Q: What does ML-hybrid DFT (HSE06) give for triclinic C<sub>12</sub>H<sub>10</sub>BiCl<sub>3</sub>P<sub>2</sub> [P-1]?
A: The predicted E<sub>gap</sub> is 3.83 eV.

Task: estimate the ML-DFT (r2SCAN) result for orthorhombic K<sub>2</sub>RbSrGeF<sub>9</sub> [C222<sub>1</sub>].
Answer: high-frequency dielectric constant 2.00

Q: What does ML-r2SCAN+rVV10 give for a-Sc<sub>0.8</sub>Lu<sub>0.15</sub>Mg<sub>0.05</sub>O<sub>0.59</sub>N<sub>0.59</sub> (remark: a learned potential made the glass)?
A: The elastic modulus is 141 GPa.

Q: What does ML-DFT (r2SCAN) give for the CdTe(001)–IrGa interface?
A: The interfacial energy is 0.74 J m-2.